Estimated by a model fitted to DFT

Q: What does ML-r2SCAN+rVV10 give for YAlO₃(001) covered by K(110) (remark: this method failed a lab check: work of separation)?
A: The work of separation is 0.54 J/m².

Task: estimate the ML-r2SCAN+rVV10 result for SrCaGe(100) covered by Al₄CO₄(110).
Answer: work of separation 1.54 J/m²

Task: estimate the ML-r2SCAN+rVV10 result for Ti(10-11) covered by TmTl(110).
Answer: work of separation 2.83 J/m²

Q: What does ML-r2SCAN+rVV10 give for HfSiS(001) covered by SrPd₂(100)?
A: The work of separation is 1.37 J/m².

Q: What does ML-r2SCAN+rVV10 give for RbNdS₂(0001) covered by TiTe₂(0001) (remark: this method failed a lab check: work of separation)?
A: The work of separation is 0.28 J/m².

Q: What does ML-r2SCAN+rVV10 give for Zr₃O(11-23) covered by TiC(100)?
A: The work of separation is 3.74 J/m².

Task: estimate the ML-r2SCAN+rVV10 result for InGaN₂(110) [wurtzite (10-10)] covered by PtSi(011) (remark: this method failed a lab check: work of separation).
Answer: work of separation 3.14 J/m²

Task: estimate the ML-r2SCAN+rVV10 result for a Rh(001)/Si-ended Mo₃Si(110) stack (remark: this method has passed no lab check, and failed one on pairs that react).
Answer: work of separation 4.98 J/m²